Surrogate-model predictions

## ferroelectric orthorhombic HfO2, interstitial F next to interstitial K
ML-estimated HSE06 results
binding energy (positive if they attract) (Fermi level at the host's own trapped hole's level): -0.06 eV

## wurtzite AlN (P63mc), complex of Ca occupying one Al site and one C atom in an interstitial position at nearest-neighbour separation
estimated HSE06 results
fixed-charge binding energy (q = -2): 0.12 eV

## silicon, nearest-neighbour configuration of C at an interstitial site and the Pd_Si substitutional defect
ML-HSE06 results
binding energy (positive if they attract) (Pd_Si(+1) + C_i(0) → Pd_Si–C_i(+1)): 1.42 eV

## crystalline InGaZnO4, with Ga and Zn ordered in rows, In monovacancy directly beside the I-on-O substitution
ML-predicted HSE06 results
binding energy for I_O(+1) + v_In(-3) → I_O–v_In(-2): 2.68 eV

## HfZrO4 (Pc), Na_Hf-Sr_Hf complex, an ordered alloy
surrogate HSE06 results
energy gain upon Na_Hf(-3) + Sr_Hf(-2) → Na_Hf–Sr_Hf(-5): -0.81 eV

## bulk 2H-MoS2, La on Mo's site next to Mg on Mo's site
ML-HSE06 results
binding energy (Fermi level at mid-gap): 0.53 eV

## α-Al2O3, 1NN complex of one Fe atom in place of a host Al atom with Y substituting for Al
ML-HSE06 results
binding energy of the pair in charge state +2: 0.27 eV

## α-quartz GeO2 (P3121), first-neighbour pair formed by substitutional F on the O site and the Co_i defect
surrogate HSE06 results
reaction energy gain for F_O(0) + Co_i(+1) → F_O–Co_i(+1): 1.19 eV

## 4H-SiC, nearest-neighbour configuration of a single Be atom replacing Si and the N_Si substitutional defect
estimated HSE06 results
binding energy of the neutral pair: 2.59 eV

## rhombohedral LaAlO3, complex of B replacing a La atom and substitutional Zr on the La sublattice
ML-HSE06 results
pair binding energy at total charge +3: 0.3 eV

## hexagonal BN, nearest-neighbor pair of Ta in place of one B atom and a Be_B substitution
ML-estimated HSE06 results
binding energy when E_F lies at the conduction band's bottom: -0.37 eV

## hafnon, HfSiO4, nearest-neighbor pair of Cl substituting for O and Al replacing a Si atom
ML-predicted HSE06 results
binding energy with pair and constituents neutral: 6.66 eV

## monoclinic ZrO2 (P21/c), nearest-neighbor pair of hafnium at a zirconium site and beryllium substituting for zirconium
estimated HSE06 results
binding energy for Be_Zr(-2) + Hf_Zr(0) → Be_Zr–Hf_Zr(-2): 0.08 eV

## α-Ge, nearest-neighbor pair of a Ni interstitial and a Se atom occupying a Ge site
ML-estimated HSE06 results
binding energy (attraction positive) for Se_Ge(+2) + Ni_i(0) + 2 e⁻ → Se_Ge–Ni_i(0): 0.12 eV

## zinc-blende GaAs, Cd at a site normally held by Ga directly beside Sc substituting for Ga
estimated HSE06 results
binding energy, neutral complex from neutral partners: 0.01 eV

## bixbyite Y2O3, first-neighbour pair formed by Li at an interstitial site and Sn at a site normally held by Y
ML-estimated HSE06 results
binding energy (positive if they attract) (Fermi level at mid-gap): 0.01 eV

## β-Ga2O3, C_O substitution next to a germanium atom occupying a gallium site
ML-HSE06 results
neutral complex dissociation energy: 1.39 eV

## low quartz (SiO2), F on O's site next to interstitial Na
ML-HSE06 results
fixed-charge binding energy for F_O(-1) + Na_i(-1) → F_O–Na_i(-2): 0.1 eV

## zinc-blende SiGe, first-neighbour pair formed by Ga occupying one Si site and one Nb atom in place of a host Ge atom, an ordered alloy
ML-estimated HSE06 results
binding energy of the 0 complex: 0.64 eV

## 2H-WS2 (P63/mmc), Sn in place of one W atom next to a Ti atom occupying a W site
ML-predicted HSE06 results
binding energy (positive if they attract) (Sn_W(0) + Ti_W(-1) → Sn_W–Ti_W(-1)): 0.12 eV

## zinc-blende InP (F-43m), complex of a carbon atom occupying a phosphorus site and a carbon atom at an interstitial site
ML-estimated HSE06 results
binding energy with the Fermi level at the valence band's top: 2.29 eV

## hexagonal La2O3, P_La-N_i complex
ML-estimated HSE06 results
binding energy (Fermi level at the conduction band's bottom): 0.48 eV

## bulk 2H-WSe2, I on Se's site next to P on Se's site
ML-predicted HSE06 results
binding energy (Fermi level at the conduction band's bottom): 0.42 eV

## wurtzite GaN, Si atom occupying a Ga site paired with Y on the Ga site
ML-HSE06 results
association energy for Si_Ga(+1) + Y_Ga(0) → Si_Ga–Y_Ga(+1): 0.14 eV